ML-r2SCAN predicts that SrCa4O5 (R-3m) has an enthalpy of formation of -3.16 eV/atom.